These calculated values have been blurred a little, so none is exact

| Crystal | Symmetry | Case | Theory | Remark | Result |
|---|---|---|---|---|---|
| silicon | - | Sn_Si-F_i pair | approximate HSE06 | - | binding energy when E_F lies at the conduction band's bottom 0.29 eV |
| CuAu-I ordered InGaAs2 | - | Be_Ga substitution next to Zn at a Ga site, an ordered alloy | approximate HSE06 | - | binding energy of the pair in charge state -2 -0.21 eV |
| alpha-quartz SiO2 | - | C_O-K_i complex | approximate HSE06 | - | energy gain upon C_O(-2) + K_i(+1) → C_O–K_i(-1) 3.18 eV |
| cubic In2O3 | - | complex of Al at an In site and C substituting for O | approximate HSE06 | - | neutral binding energy 0.09 eV |
| HfO2 | Pca21 | N on O's site next to a vacancy of O | approximate HSE06 | a level of N_O–v_O may be missing | association energy for N_O(-1) + v_O(+1) → N_O–v_O(0) 0.23 eV |
| α-Al2O3 | - | La on Al's site next to interstitial H | approximate HSE06 | - | reaction energy gain for La_Al(0) + H_i(-1) → La_Al–H_i(-1) 0 eV |
| InGaZnO4 | P2/m | substitutional Ga on the Zn site with substitutional Hf on the In site as its nearest neighbour, an ordered alloy | approximate HSE06 | - | binding energy at E_F = mid-gap -0.15 eV |
| diamond | - | N occupying one C site immediately neighbouring a single N atom replacing C | approximate HSE06 | - | binding energy evaluated at the valence band's top -1.98 eV |
| wurtzite GaN | - | Al_Ga-Cd_Ga pair | approximate HSE06 | - | binding energy associated with Al_Ga(0) + Cd_Ga(-1) → Al_Ga–Cd_Ga(-1) 0.07 eV |
| zinc-blende GaAs | - | C_As-V_As complex | approximate HSE06 | v_As can rearrange into a lower defect | pair binding energy (C_As(-1) + v_As(+1) → C_As–v_As(0)) 0.35 eV |
| fluorite CaF2 | - | nearest-neighbour configuration of a vacancy left by a missing F atom and a single F vacancy | approximate HSE06 | - | fixed-charge binding energy (q = +2) -0.96 eV |
| β-Ga2O3 | - | Zn_Ga-Zn_Ga complex | approximate HSE06 | - | complex binding energy, Zn_Ga(-1) + Zn_Ga(-1) → Zn_Ga–Zn_Ga(-2) -0.52 eV |
| HfZrO4 | Pc | nearest-neighbor pair of Y on the Hf site and Ga at a Hf site, an ordered alloy | approximate HSE06 | the host may rearrange around Ga_Hf–Y_Hf(+1); the host may rearrange around Ga_Hf(+1) | binding energy (positive if they attract) (Ga_Hf(+1) + Y_Hf(0) → Ga_Hf–Y_Hf(+1)) 0.89 eV |
| zircon (ZrSiO4) | - | P substituting for Si paired with the Si vacancy | approximate HSE06 | P_Si–v_Si can rearrange into a lower defect; the host may rearrange around v_Si(-1); v_Si can rearrange into a lower defect | binding energy (positive if they attract) (P_Si(+1) + v_Si(-1) → P_Si–v_Si(0)) 0.18 eV |
| wurtzite BeO | - | fluorine on the oxygen site paired with lithium at a beryllium site | approximate HSE06 | - | binding energy (positive if they attract) (F_O(+1) + Li_Be(-1) → F_O–Li_Be(0)) 1.32 eV |
| wurtzite AlN | P63mc | Ge_Al-Zr_Al complex | approximate HSE06 | the host may rearrange around Ge_Al–Zr_Al(-2) | charge-conserving binding energy for Ge_Al(-1) + Zr_Al(-1) → Ge_Al–Zr_Al(-2) 1.31 eV |
| Ge-I | - | vacancy of Ge next to interstitial F | approximate HSE06 | - | complex binding energy for total charge 0 1.59 eV |
| 4H-SiC | - | nearest-neighbour configuration of the Si monovacancy and the Al-on-Si substitution | approximate HSE06 | Al_Si–v_Si(0) can rearrange into a lower defect; Al_Si–v_Si can rearrange into a lower defect; v_Si can rearrange into a lower defect | binding energy for Al_Si(0) + v_Si(0) → Al_Si–v_Si(0) 0.28 eV |
| tetragonal SrTiO3 | - | single H interstitial in the first coordination shell of Sc occupying one Ti site | approximate HSE06 | sensitive to the host's soft mode; the perfect host can distort, which the reference lacks | binding energy (Fermi level at the host's own trapped hole's level) -0.19 eV |
| rutile GeO2 | - | Sb occupying one Ge site immediately neighbouring the V_Ge defect | approximate HSE06 | the host may rearrange around Sb_Ge–v_Ge(+3); a lower state of Sb_Ge–v_Ge(+3) may be missing; v_Ge(0) can rearrange into a lower defect; the host may rearrange around v_Ge(0); v_Ge can rearrange into a lower defect | binding energy (attraction positive) for Sb_Ge(+1) + v_Ge(0) + 2 h⁺ → Sb_Ge–v_Ge(+3) 1.31 eV |
| β-Si3N4 | - | Hf_Si-O_i pair | approximate HSE06 | - | binding energy (positive if they attract) (Fermi level at the valence band's top) 0.85 eV |
| zircon-type HfSiO4 | - | single P atom replacing Si in the first coordination shell of an extra H atom between lattice sites | approximate HSE06 | - | complex binding energy for total charge -2 0.23 eV |
| hexagonal La2O3 | - | complex of the Al_La substitutional defect and an empty La lattice site at nearest-neighbour separation | approximate HSE06 | the host may rearrange around Al_La–v_La(0); Al_La–v_La can rearrange into a lower defect; the host may rearrange around v_La(0) | binding energy of the pair in charge state 0 0.68 eV |
| zinc-blende InP | - | Cd at a site normally held by In paired with Sn on the In sublattice at nearest-neighbour distance | approximate HSE06 | - | binding energy (positive if they attract) (between neutral defects) 1.31 eV |